Neural-network predictions for materials that may not exist (not calculations).

Formula	Functional	Remark	Work of separation [J m⁻²]
Ni(111) on IrO2(101) (rutile structure)	ML-r²SCAN+rVV10	this method failed a lab check	3.0